Rough figures, taken from calculations and perturbed at random.

Within the approximate HSE06 + SOC approximation, the valence band offset (Si0.625Ge0.375 relative to Si0.78125Ge0.09375Sn0.125) for Si0.625Ge0.375/Si0.78125Ge0.09375Sn0.125 on Si0.25Ge0.75(001) takes the value about -0.05 eV.
If you need the electron injection barrier shift for P for Si in the film (site 2, with 1 Ti, 2 Ge and 2 Si as neighbours) at a contact of amorphous Ti0.50(Si,Ge)0.50 on Si0.5Ge0.5, sample 15, approximate HSE06 + SOC gives about -0.18 eV.
For a pair made of zirconium-site niobium and an oxygen monovacancy in m-zirconia, approximate r²SCAN gives the (2-/1-) defect level above the top of the valence band as about 4.3 eV.
At the approximate r²SCAN level, the lowest calculated energy vs. the NN pair (charge +1, separation 3.85 Å) for Ga on Al's site next to Si on Al's site in alpha-Al2O3 (R-3c) is 0.1 eV.
Going by approximate r²SCAN, the binding energy Eb (positive = bound) for (F_{C}-P_{C})× from F_{C}′ + P_{C}• for a pair made of carbon-site fluorine and carbon-site phosphorus in 4H-silicon carbide (P6_3mc) should be 1.5 eV.
Next is a pair made of aluminum-site zinc and an oxygen monovacancy in alpha-alumina (R-3c), where approximate HSE puts the binding energy Eb (positive = bound) for neutral defects at 4.10 eV.
System: AlN (000-1) covered by ScRe2 (remark: this method failed its lab check); functional: approximate r2SCAN with HSE06 band edges; Ec − EF at the interface: 1.1 eV.
In the approximate PBE0 description of a pair made of hafnium-site strontium and hafnium-site tantalum in HZO (HfZrO4) (Pc, an ordered alloy) (remark: the host may rearrange around Sr_Hf–Ta_Hf(+2); the host may rearrange around Sr_Hf(+1)), the binding energy Eb (positive = bound) for (Sr_{Hf}-Ta_{Hf})•• from Sr_{Hf}• + Ta_{Hf}• is about 0.06 eV.
For the three-dimensional migration energy of interstitial tin diffusion in gallium phosphide (GaP) (F-43m, zinc-blende, 2+ charge state), approximate r²SCAN yields about 1.50 eV.
Result for cubic CdS (110)/cubic BaZrO3 (110), approximate r2SCAN+rVV10 with HSE06 band edges level, conduction band offset (CdS relative to BaZrO3): about -1.69 eV.
Our approximate dielectric-dependent hybrid + SOC estimate of the valence band offset (LaLuO3 relative to SrHfO3) for LaLuO3/SrHfO3 grown on SrHfO3(001) is about 0.95 eV.
The valence band offset (CuBSe2 relative to In2S3) for tetragonal CuBSe2 (101)/β-In2S3 (001), according to approximate r2SCAN+rVV10 with HSE06 band edges, is 1.7 eV.
At the approximate HSE level, the binding energy Eb (positive = bound) for neutral defects for a pair made of boron-site beryllium and boron-site beryllium in hexagonal boron nitride is about 0.34 eV.
Result for a pair made of aluminum-site silicon and aluminum-site silicon in theta-alumina (C2/m), approximate HSE level, binding energy Eb (positive = bound) for neutral defects: about 1.58 eV.
